ML-r²SCAN gives Mg6PtZn5 [P2/m, no. 10] a ratio of absorption cross-section to particle volume for a small sphere suspended in water at wavelengths of 700 to 1350 nm of 1.54 μm²/μm³.
ML-r2SCAN+rVV10 predicts that FeMo15P6Ru2 [I4/m, no. 87] has a mean atomic volume of 14.3 Å^3/atom.
ML-r2SCAN with HSE06 band edges predicts that interstitial H in Ag2MgSiSe3S [Cm] (in the growth that favours it most) (remark: further charges may be stable) has a defect formation energy of the -1 charge state for EF at the valence band edge of 2.86 eV.
ML-r²SCAN predicts that HfGaSi [Pnma, no. 62] has an electronic DOS g(EF) of 0.377 per eV per atom.